These calculated values have been blurred a little, so none is exact

[approximate HSE06] β-Si3N4, substitutional C on the Si sublattice next to a Ti atom occupying a Si site: binding energy in the neutral charge state = 0.45 eV
[approximate HSE06] hexagonal La2O3, Au in interstitial configuration carrying total charge +1: long-range migration barrier (within the (0 0 1) plane) = 0.66 eV
[approximate HSE06] α-Al2O3, C_O-Ti_Al pair: energy lowering upon pairing, C_O(-1) + Ti_Al(0) → C_O–Ti_Al(-1) = 1.56 eV
[approximate HSE06] wurtzite GaN (P63mc), C_Ga substitutional defect and In on the Ga sublattice side by side: transition level above valence band (+2/+1) = 0.6 eV
[approximate HSE06] monoclinic HfO2, substitutional Ba on the Hf site in the first coordination shell of Sn substituting for Hf: binding energy of the complex formed via Ba_Hf(-2) + Sn_Hf(0) → Ba_Hf–Sn_Hf(-2) = 0.16 eV
[approximate r2SCAN] TiO2 (I41/amd), Br migration by the interstitial mechanism, anatase, charge +1: migration barrier (in all three dimensions) = 0.82 eV
[approximate HSE06] 4H-SiC (P63mc), nearest-neighbour pair of one C atom in an interstitial position and O at an interstitial site: 0/-1 level, VBM-referenced = 2.65 eV
[approximate HSE06] quartz (SiO2) (P3221), boron on the silicon site paired with substitutional magnesium on the silicon sublattice: transition level for -1/-2 relative to the VBM = 3.51 eV
[approximate r2SCAN] MgO (Fm-3m), sodium migration by the interstitial mechanism, rock-salt, charge +1: diffusion barrier (in all three dimensions) = 0.14 eV
[approximate HSE06] bixbyite In2O3, Al_In substitutional defect adjacent to the Hf-on-In substitution: binding energy evaluated at mid-gap = -0.24 eV
[approximate HSE06] monoclinic ZrO2, Al at a Zr site: (0/-1) level measured from the valence band maximum = 0.95 eV
[approximate HSE06] diamond cubic Si (Fd-3m), Pt substituting for Si beside As in place of one Si atom: binding energy (positive if they attract) (As_Si(+1) + Pt_Si(0) → As_Si–Pt_Si(+1)) = 0.89 eV
[approximate HSE06] zinc-blende ZnS (F-43m), vacant S site immediately neighbouring a vacant S site: transition level above valence band (0/-2) = 2.84 eV
[approximate HSE06] wurtzite AlN (P63mc), Hf on Al's site next to Y on Al's site: fixed-charge binding energy (q = -1) = 0.82 eV
[approximate HSE06] zinc-blende GaAs, Zn-on-Ga substitution and substitutional Cu on the Ga site on neighbouring sites: binding energy of the neutral pair = 0.05 eV
[approximate HSE06] β-Ga2O3, Mg_Ga-V_O pair: binding energy for Mg_Ga(-1) + v_O(0) → Mg_Ga–v_O(-1) = 0.22 eV